| formula | method | remark | formation energy [eV/atom] |
|---|---|---|---|
| melt-quenched amorphous Si₃₀.₁Ta₄.₈Ti₁.₈O₃₈.₆N₂₄.₇ | ML-DFT-r2SCAN | a learned potential made the glass | -2.1 |
| amorphous As85Sc15 oxide | ML-DFT-r2SCAN | a learned potential made the glass | -2.0 |
| melt-quenched amorphous Sc₂₄.₃Si₁₆.₉O₃₆.₅N₂₂.₄ | ML-DFT-r2SCAN | a learned potential made the glass | -2.6 |
| melt-quenched amorphous Si₂₁.₃Mg₉.₆Ta₅.₉O₅₅.₆N₇.₆ | ML-DFT-r2SCAN | a learned potential made the glass | -2.7 |